| compound | symmetry | system | theory | remark | result |
|---|---|---|---|---|---|
| AlAs0.125Sb0.875/In0.5Al0.5Sb on AlSb(110) | - | - | ML-HSE06 + spin-orbit coupling | this method failed a lab check | conduction-band offset (In₀.₅Al₀.₅Sb minus AlAs₀.₁₂₅Sb₀.₈₇₅) -0.11 eV |
| C₂₀H₂₄Cl₄Ta₂O₄Pd | #2 | - | ML-r²SCAN+rVV10 | - | estimated band-gap energy 2.42 eV |
| lithium silver vanadium selenide (Li₂AgVSe₄) | #70 | (001)-oriented surface | ML-r²SCAN+rVV10 | - | ionization energy 5.54 eV |
| calcium rhodium germanide (CaRhGe₂) | #63 | (101)-oriented surface | ML-DFT (r2SCAN) | - | surface energy per unit area 0.97 J m⁻² |
| trigonal Sb₂Te(0001) on a cubic TaIr₃(111) substrate | - | - | ML-r²SCAN+rVV10 | this method failed a lab check | work of interfacial separation 2.08 J m⁻² |
| magnesium beryllium telluride (MgBeTe₂) | #92 | - | ML-DFT (r2SCAN) | - | modulus of rigidity (G) 17.8 GPa |
| orthorhombic CaTiO₃(010) on a tetragonal Si₃Ge(110) [diamond structure (100)] substrate | - | - | ML-r²SCAN+rVV10 | this method failed a lab check | work of interfacial separation 1.56 J m⁻² |
| single-layer α-In₂Se₃ (octahedral In down) contacted by HfTe₂ | - | - | ML-r²SCAN+rVV10 with HSE06 band edges | this method failed a lab check | Schottky barrier Φn -0.16 eV |
| InAs₀.₁₈₇₅P₀.₄₃₇₅Sb₀.₃₇₅/AlSb₀.₆₈₇₅As₀.₃₁₂₅ heterojunction, (110) orientation, at the in-plane lattice constant of ZnTe | - | - | ML-HSE06 + spin-orbit coupling | this method failed a lab check | conduction-band offset (AlAs₀.₃₁₂₅Sb₀.₆₈₇₅ minus InAs₀.₁₈₇₅P₀.₄₃₇₅Sb₀.₃₇₅) 0.91 eV |
| HfTl2H2Br4 | R-3 | - | ML-r²SCAN+rVV10 | - | estimated band-gap energy 3.13 eV |
| Rb₂ClF·2H₂O | #25 | - | ML-DFT (r2SCAN) | without LO-TO splitting | highest-frequency Γ mode without LO–TO splitting 3684 1/cm |
| K₃PS₃ | #198 | - | ML-DFT (r2SCAN) | - | me* 9.5 m₀ |
| cobalt germanide (CoGe) | #62 | (210)-oriented surface | ML-RPBE | - | Ead of H using RPBE -0.31 eV |
| Al | Fm-3m | dilute Si solute | ML-DFT (r2SCAN) | - | enthalpy of dissolution of the solute from its elemental form 0.66 eV |
| amorphous Y₁₈.₂Si₁₆.₇Ti₁.₅O₆₃.₆ | - | - | ML-DFT (r2SCAN) | a learned potential made the glass | form. energy -3.39 eV atom⁻¹ |
| two-layer AuBr | - | - | ML-r²SCAN+rVV10 | this method failed a lab check | interlayer separation energy 0.255 J m⁻² |
| cesium potassium palladium fluoride (CsKPdF₆) | #156 | - | ML-DFT (r2SCAN) | - | estimated band-gap energy 2.81 eV |
| NdRhIn5 | P4/mmm | In and Rh on each other's sites, charge: 0 | ML-DFT (r2SCAN) | - | energy required to interchange two atoms on nearby lattice sites 2.49 eV |
| hafnium niobium molybdenum oxide (Hf₃Nb₂MoO₁₄) | #60 | - | ML-DFT (r2SCAN) | - | ΔEf -3.11 eV atom⁻¹ |
| Rb2PbCl4 | Cc | - | ML-DFT (r2SCAN) | - | me* 1.15 m₀ |
| PbNi₁₀InCr₂Tl₂ | #139 | (107)-oriented surface | ML-r²SCAN+rVV10 | - | work function φ 4.33 eV |
| Ga₃In₂CaGe₃Se₁₃ | #166 | - | ML-hybrid DFT (HSE06) | - | estimated band-gap energy 0.00 eV |
| ScPd2AuZn2 | P-3m1 | - | ML-DFT (r2SCAN) | - | intraband plasma frequency 5.88 eV |
| strontium gadolinium scandium oxide (SrGd₂Sc₂O₇) | #136 | - | ML-r²SCAN and HSE06 | - | static dielectric constant κ 24.0 |
| MoV₄Se₉S | #160 | - | ML-r²SCAN+rVV10 | - | modulus of rigidity (G) 28.0 GPa |
| PbSnO3/KNbO3 on BiInO3(001) | - | - | an ML model of a dielectric-dependent hybrid + spin-orbit coupling | this method failed a lab check | valence-band offset (PbSnO₃ minus KNbO₃) 0.23 eV |
| In₀.₁₈₇₅Ga₀.₈₁₂₅As₀.₀₆₂₅Sb₀.₉₃₇₅/AlSb₀.₆₂₅As₀.₃₇₅ heterojunction, (001) orientation, at the in-plane lattice constant of InP | - | - | ML-HSE06 + spin-orbit coupling | this method failed a lab check | conduction-band offset (AlAs₀.₃₇₅Sb₀.₆₂₅ minus In₀.₁₈₇₅Ga₀.₈₁₂₅As₀.₀₆₂₅Sb₀.₉₃₇₅) 0.13 eV |
| barium magnesium silicide (Ba₆MgSi₂) | #71 | (112)-oriented surface | ML-DFT (r2SCAN) | - | surface energy per unit area 0.41 J m⁻² |
| La4In4GaPt | Cm | - | ML-PBEsol + spin-orbit coupling | - | ρ(300 K) 120 μΩ cm |
| tantalum germanide (Ta₆Ge₇) | #166 | (202̄5)-oriented surface | ML-DFT (r2SCAN) | - | surface energy per unit area 1.44 J m⁻² |
| Fe₆InLuB₈O₂₄ | #7 | - | ML-r²SCAN+rVV10 | - | me* 35 m₀ |
| Cu3Au-type NbIr₃(110) on trirutile ZnSb₂O₆(100) | - | - | ML-r²SCAN+rVV10 with HSE06 band edges | this method failed a lab check | Schottky barrier Φn -0.16 eV |